Machine-learning estimates, not calculations

surrogate r²SCAN+rVV10 gives rhombohedral Y2C (0001) grown on hexagonal Dy (10-10) a work of separation (WoS) of 1.69 J m-2. surrogate r²SCAN+rVV10 gives the B-terminated TiB2 (0001) (aluminium diboride type)–Al (111) interface (remark: this method has passed no lab check, and failed one on pairs that react) an interfacial cleavage energy of 3.44 J m-2. surrogate r²SCAN+rVV10 gives tetragonal Pa (110) grown on tetragonal AuBr (001) (remark: this method failed a lab check: work of separation) a work of separation (WoS) of 2.84 J m-2. surrogate r²SCAN+rVV10 gives Pm-3m BaZrO3(100) on P-4m2 AlInP2(001) [zincblende (100)] a work of separation (WoS) of 1.25 J m-2. surrogate r²SCAN+rVV10 gives P4/mmm TiAl(001) on Pnma LaInO3(110) (remark: this method failed a lab check: work of separation) a work of separation (WoS) of 3.45 J m-2. surrogate r²SCAN+rVV10 gives R-3m SrCN2(01-12) on P21/c LaTaO4(100) a work of separation (WoS) of 1.37 J m-2. surrogate r²SCAN+rVV10 predicts that tetragonal SrNb4O6 (001) grown on cubic TaN (100) has a work of separation (WoS) of 1.29 J m-2. surrogate r²SCAN+rVV10 predicts that tetragonal In (110) grown on rhombohedral BaTiF6 (10-10) (remark: this method failed a lab check: work of separation) has a work of separation (WoS) of 0.23 J m-2. surrogate r²SCAN+rVV10 gives Cd(0001) on Si-ended CoSi(111) (FeSi structure) (remark: this method has passed no lab check, and failed one on pairs that react) an interfacial cleavage energy of 1.85 J m-2. surrogate r²SCAN+rVV10 gives cubic RhSi (100) grown on hexagonal VB2 (10-12) a work of separation (WoS) of 3.3 J m-2. surrogate r²SCAN+rVV10 predicts that cubic Cr (110) grown on monoclinic NbSe3 (001) has a work of separation (WoS) of 2.47 J m-2. surrogate r²SCAN+rVV10 gives the NaTaO3 (010) (orthorhombic perovskite type)–Al (001) interface (remark: this method failed a lab check: a work of adhesion's change between two substrates) an interfacial cleavage energy of 0.62 J m-2. surrogate r²SCAN+rVV10 gives cubic Co (111) grown on hexagonal WB2 (0001) a work of separation (WoS) of 5.38 J m-2. surrogate r²SCAN+rVV10 gives tetragonal WSi2 (001) grown on tetragonal AgInTe2 (110) (remark: this method failed a lab check: work of separation) a work of separation (WoS) of 1.19 J m-2. surrogate r²SCAN+rVV10 predicts that tetragonal Ta2Si (112) grown on cubic SrPd2 (111) has a work of separation (WoS) of 2.68 J m-2. surrogate r²SCAN+rVV10 predicts that cubic PaAs (100) grown on orthorhombic AlO2H (100) (remark: this method failed a lab check: work of separation) has a work of separation (WoS) of 0.6 J m-2.